Machine-learning estimates, not calculations

ML-estimated DFT-HSE06 gives Al on Ga's site next to Ta on Ga's site in beta-Ga2O3 (C2/m) (remark: shallow levels aren't counted) an ε(+/0) − Ev of 3.85 eV.

ML-predicted DFT-HSE06 gives As on N's site next to Lu on Al's site in wurtzite AlN (P63mc) (remark: shallow levels aren't counted) an ε(3+/2+) − Ev of 0.62 eV.

ML-predicted DFT-HSE06 predicts that the complex formed by an O self-interstitial and an interstitial Mn atom in A-type La2O3 (remark: shallow levels aren't counted) has an ε(2-/3-) − Ev of 4.6 eV.

ML-predicted DFT-HSE06 predicts that the complex formed by a Cd dopant on an Al site and a C dopant on an Al site in corundum (Al2O3) (remark: shallow levels aren't counted) has an ε(3+/2+) − Ev of 0.13 eV.

surrogate DFT-r2SCAN gives Cr interstitial migration in ZnSe (q=+3) a migration barrier of 1.07 eV.

ML-predicted DFT-HSE06 gives the complex formed by a Pt dopant on a C site and a Be dopant on a Si site in 4H-SiC (No. 186) (remark: shallow levels aren't counted) an ε(-/2-) − Ev of 2.66 eV.

estimated DFT-HSE06 gives Ag on In's site next to Zn on In's site in CuAu-I ordered InGaAs2 (P-4m2) (an ordered alloy) an Eb ((Ag_In–Zn_In)⁰ formed from Ag_In⁰ + Zn_In⁻ + h⁺, > 0 is attractive) of 0.11 eV.

surrogate DFT-HSE06 gives the complex formed by a missing Ga atom and a Cd dopant on a Ga site in monoclinic InGaZnO4 (No. 10) (ordered alloy) an Eb ((Cd_Ga–v_Ga)³⁻ formed from Cd_Ga⁻ + v_Ga²⁻, > 0 is attractive) of -0.37 eV.

ML-estimated DFT-HSE06 predicts that Re on In's site next to Sn on In's site in bixbyite In2O3 (Ia-3) has an Eb (neutral pair from neutral constituents, > 0 is attractive) of -0.27 eV.

ML-predicted DFT-HSE06 predicts that the complex formed by an interstitial C atom and a Ti dopant on a Sn site in tetragonal SnO has an Eb ((Ti_Sn–C_i)²⁺ formed from Ti_Sn⁰ + C_i²⁺, > 0 is attractive) of 0.36 eV.

surrogate DFT-HSE06 predicts that the complex formed by an interstitial Ni atom and substitutional In in Ge has an Eb ((In_Ge–Ni_i)⁰ formed from In_Ge⁻ + Ni_i⁰ + h⁺, > 0 is attractive) of 0.39 eV.

ML-DFT-HSE06 predicts that the complex formed by a missing O atom and a Zn dopant on a Mg site in MgO has an Eb ((Zn_Mg–v_O)⁰ formed from Zn_Mg⁰ + v_O⁰, > 0 is attractive) of 0.76 eV.

ML-predicted DFT-HSE06 predicts that the complex formed by a Ga dopant on a Zr site and a Cu dopant on a Zr site in monoclinic ZrO2 (remark: shallow levels aren't counted) has an ε(+/0) − Ev of 0.5 eV.

ML-predicted DFT-HSE06 gives the complex formed by a N self-interstitial and a Sn dopant on a Ga site in GaN an Eb ((Sn_Ga–N_i)²⁺ formed from Sn_Ga⁺ + N_i⁺, > 0 is attractive) of -0.98 eV.

ML-DFT-HSE06 predicts that the complex formed by a missing O atom and a Nb dopant on an Y site in C-type Y2O3 (remark: shallow levels aren't counted) has an ε(3+/2+) − Ev of 3.09 eV.

ML-estimated DFT-HSE06 predicts that the complex formed by an interstitial Li atom and a missing N atom in h-BN has an Eb ((v_N–Li_i)²⁺ formed from v_N⁺ + Li_i⁺, > 0 is attractive) of -0.68 eV.

ML-predicted DFT-HSE06 gives the complex formed by an interstitial H atom and a Ca dopant on an In site in InP an Eb ((Ca_In–H_i)⁰ formed from Ca_In⁻ + H_i⁺, > 0 is attractive) of 0.75 eV.

ML-DFT-HSE06 predicts that the complex formed by an interstitial C atom and a Sn dopant on a Sr site in tetragonal SrTiO3 (No. 140) (remark: shallow levels aren't counted) has an Ec − ε(4+/2+) of 0.95 eV.

ML-DFT-HSE06 gives the complex formed by an interstitial Mn atom and a La dopant on a Hf site in monoclinic HfO2 (No. 14) (remark: shallow levels aren't counted) an ε(4+/3+) − Ev of 0.61 eV.

estimated DFT-HSE06 predicts that Na on Ti's site next to Ta on Ti's site in anatase TiO2 (I41/amd) has an Eb (neutral pair from neutral constituents, > 0 is attractive) of 2.65 eV.

ML-predicted DFT-HSE06 gives interstitial Fe next to interstitial H in diamond cubic Si (Fd-3m) an Eb (Fermi level at the valence band maximum, > 0 is attractive) of -0.02 eV.

surrogate DFT-HSE06 gives the complex formed by an interstitial Li atom and a Mg dopant on a Sc site in cubic Sc2O3 (remark: shallow levels aren't counted) an ε(+/0) − Ev of 0.42 eV.

ML-estimated DFT-HSE06 predicts that the complex formed by an interstitial H atom and an In dopant on a Si site in β-Si3N4 has an Eb ((In_Si–H_i)²⁻ formed from In_Si⁻ + H_i⁻, > 0 is attractive) of -0.35 eV.

ML-DFT-HSE06 predicts that the complex formed by an interstitial N atom and an I dopant on a S site in 2H-MoS2 (remark: shallow levels aren't counted) has an Ec − ε(2+/+) of 1.27 eV.